Machine-learning estimates, not calculations

* β-W(110)/cubic HfO2(110) interface: ML-predicted r²SCAN+rVV10 (remark: this method failed a lab check: work of separation) W_sep 2.74 J/m^2
* hexagonal Nb2AlC(10-10)/cubic HfRu(110) interface: ML-predicted r²SCAN+rVV10 W_sep 3.41 J/m^2
* TiSi2(010) (Cmcm)/cubic SrTl(110) interface: ML-predicted r²SCAN+rVV10 W_sep 1.75 J/m^2
* tetragonal Nb5Ge3(211)/bcc Nb(110) interface: ML-predicted r²SCAN+rVV10 W_sep 3.9 J/m^2